According to ML-DFT-r2SCAN, Ba₃Mg₂Zn₃ (#63) has a reflectance (450 nm) of 56.5 %.
At the ML-DFT-r2SCAN level, Ca₂PdPt₃As₄ (#115) shows a reflectance (450 nm) of 33.5 %.